Surrogate-model predictions

When the Li–Re complex (LiHf–ReHf) in polar orthorhombic HfO2 (Pca2_1, orthorhombic) is calculated with surrogate DFT-HSE06, the E_bind ((Li_Hf-Re_Hf)′′′′′′′′ from Li_Hf′′′ + Re_Hf′′′′′, positive if bound) is -1.67 eV. We ran ML-estimated DFT-HSE06 on the Hf–Li complex (Hf_Ga–Li_i) in beta-Ga2O3 and found that its E_bind ((Hf_Ga-Li_i)^{••} from Hf_Ga^{•} + Li_i^{•}, positive if bound) is -0.39 eV. When the Ca–F complex (CaAl–FO) in corundum (Al2O3) is calculated with ML-DFT-HSE06, the E_bind (neutral pair from neutral constituents, positive if bound) is 8.02 eV. When the Se–Zn complex (SeN–ZnGa) in GaN is calculated with ML-estimated DFT-HSE06, the E_bind (neutral pair from neutral constituents, positive if bound) is 3.69 eV. We ran surrogate DFT-HSE06 on the Ca–Ni complex (Ca_Zr–Ni_i) in monoclinic ZrO2 (P2_1/c, monoclinic) and found that its E_bind ((Ca_Zr-Ni_i)^{×} from Ca_Zr′′ + Ni_i^{••}, positive if bound) is 1.32 eV. We ran ML-predicted DFT-HSE06 on the Sb–Ti complex (SbAl–TiAl) in AlN and found that its E_bind ((Sb_Al-Ti_Al)^{•••} from Sb_Al^{••} + Ti_Al^{•}, positive if bound) is -1.04 eV. When the Y–Na complex (Y_C–Na_i) in 4H-SiC is calculated with ML-predicted DFT-HSE06, the E_bind (E_F at the CBM, positive if bound) is 1.01 eV. We ran ML-estimated DFT-HSE06 on Nb on In's site next to O on P's site in zinc-blende InP (F-43m) and found that its E_bind ((Nb_In-O_P)^{•} from Nb_In^{×} + O_P^{•}, positive if bound) is 0.68 eV. We ran ML-predicted DFT-HSE06 on W on Hf's site next to interstitial Co in HfZrO4 (Pc) (an ordered alloy) and found that its E_bind ((W_Hf-Co_i)′ from W_Hf′ + Co_i^{×}, positive if bound) is 0.75 eV.